compound  space group  method  excess of the least direct gap over the band gap by DD-r2SCANH [eV]
As3O9Sc  #9  ML-DD-r²SCANH  0.017
AsLa3O7  #123  ML-DD-r²SCANH with spin-orbit coupling  0.105
MgSSeZn  #160  ML-DD-r²SCANH with spin-orbit coupling  0.000
LuO4Sb  #15  ML-DD-r²SCANH with spin-orbit coupling  0.032